Machine-learning estimates, not calculations

When sodium(110)/rhodium silicide (001) (FeSi structure) is calculated with surrogate r2SCAN+rVV10 (remark: this method has passed no lab check, and failed one on pairs that react), the work of separation (WoS) is 1.46 J/m2. When Pm-3n V3Sb(110) on P-4m2 InGaP2(100) [zincblende (110)] is calculated with surrogate r2SCAN+rVV10 (remark: this method failed a lab check: work of separation), the work of interfacial separation is 4.07 J/m2. We ran surrogate r2SCAN+rVV10 on rhodium(100) grown on sodium bromide (100) (remark: this method failed a lab check: work of separation) and found that its work of interfacial separation is 0.65 J/m2. We ran surrogate r2SCAN+rVV10 on Sc3InN(100) grown on molybdenum monoboride (001) and found that its work of interfacial separation is 4.06 J/m2. We ran surrogate r2SCAN+rVV10 on thorium monotelluride (100) grown on Y2BiO2(001) and found that its work of interfacial separation is 3.52 J/m2. When MgAu(100) grown on Mn2Au(001) is calculated with surrogate r2SCAN+rVV10, the work of interfacial separation is 3.18 J/m2. When HgIn(01-12) grown on TmAu(100) is calculated with surrogate r2SCAN+rVV10, the work of interfacial separation is 2.29 J/m2. When LiZn(100) grown on gallium arsenide (110) is calculated with surrogate r2SCAN+rVV10 (remark: this method failed a lab check: work of separation), the work of interfacial separation is 1.18 J/m2.